Calculated results with some random noise added

| Compound | Case | Theory | Remark | Ε(0/-1) measured down from the conduction band edge [eV] |
|---|---|---|---|---|
| monoclinic HfO2 | Zr in place of one Hf atom next to a Li interstitial | approximate HSE06 | some electrons of Zr_Hf–Li_i(0) may be the host's own; some electrons of Zr_Hf–Li_i(-1) may be the host's own | 0.77 |